Estimated by a model fitted to DFT

wurtzite AlN (space group P63mc), B on Al's site next to Te on N's site by ML-predicted HSE (remark: shallow levels aren't counted) => transition level ε(1+/0) measured down from the CBM 0.5 eV
4H-silicon carbide (space group P6₃mc), defect pair of yttrium incorporated on the carbon sublattice and a native carbon interstitial (Y_C–Cᵢ) by ML-estimated HSE (remark: shallow levels aren't counted) => transition level ε(1+/0) measured down from the CBM 1.25 eV